Ga₀.₅₁Hf₀.₂₂Zr₀.₁₆La₀.₁₁O₁.₆₉ glass; ML-r2SCAN with HSE06's shift (remark: a learned potential made the glass; this method failed a lab check); estimated optical band gap Eg from the Tauc plot: 4.88 eV